At the ML-r2SCAN+rVV10 with HSE06 band edges level, the CoO(100)/Y2Ge2O7(001) heterojunction shows a valence offset (film less substrate) of 2.95 eV.
According to ML-r2SCAN+rVV10 with HSE06 band edges, F-43m SiGe(110) on Fm-3m PbPo(100) has a valence offset (film less substrate) of 0.04 eV.
According to ML-r2SCAN+rVV10 with HSE06 band edges, the MgV2O6(001)/RbBr(110) heterojunction has a valence offset (film less substrate) of -0.82 eV.
According to ML-r2SCAN+rVV10 with HSE06 band edges, the YCuO2(10-10)/Nd2O2Se(01-11) heterojunction (remark: 4f levels left out) has a valence offset (film less substrate) of -0.57 eV.